Calculated results with some random noise added

Calculations on Zn on the Ga site paired with a F_i interstitial in wurtzite GaN [P63mc] with approximate HSE06 (remark: Zn_Ga–F_i can rearrange into a lower defect) yield a charge transition level (0/-1) below the conduction band minimum of 1.79 eV. With approximate HSE06, we obtain for the N_O-N_O pair in monoclinic HfO2 a pair binding energy at total charge +3 of 3.49 eV. Calculations on substitutional carbon on the oxygen sublattice paired with a fluorine atom occupying an oxygen site in alpha-Al2O3 with approximate HSE06 (remark: C_O–F_O(+5) may not be converged; the host may rearrange around C_O–F_O(+5); C_O(+4) may not be converged) yield an association energy for C_O(+4) + F_O(+1) → C_O–F_O(+5) of -1.37 eV.